Estimated by a model fitted to DFT

ML-estimated r2SCAN+rVV10 predicts that Au(100) deposited on Nb3Si(100) has a work of separation of 3.54 J/m^2. ML-estimated r2SCAN+rVV10 gives BaZnOS(110) deposited on InSe(0001) (P-6m2) a work of separation of 0.43 J/m^2.